Compound; Space group; Functional; Static k value
monoclinic ordered Ge0.625Si0.375O2; C2; ML-r²SCAN; 5.08
Li4Fe(NH2)6; C2221; ML-r²SCAN; 6.28
trigonal Bi2O2S; P-3m1; ML-r²SCAN; 110
triclinic TaNbBi2O8; P-1; ML-r2SCANh; 68